# Learned estimates of DFT results for possibly hypothetical materials (not simulated directly)

[ML-r2SCAN with HSE06 band edges] rhombohedral CuVO₃ [R3̄, no. 148], nickel atom occupying a vanadium lattice site (remark: further charges may be stable): (0/−) level relative to the valence band maximum = 0.46 eV
[ML-HSE06 hybrid DFT] tetragonal CaIn₂O₄ [I4₁/a, no. 88], carbon atom occupying an oxygen lattice site (remark: further charges may be stable): (0/−) level relative to the valence band maximum = 2.84 eV